ML-r2SCAN+U gives O and Pa on each other's sites in Ba5Pa3O12 (P-62m) (charge: 0) a site-exchange energy for two neighboring atoms of 6.3 eV. an ML model of the study of adsorption in HSE06+D4 (starting from r2SCAN's structures) gives the (101) surface of SnO2 (I-42d) a H adsorption energy (HSE06+D4) of -0.8 eV.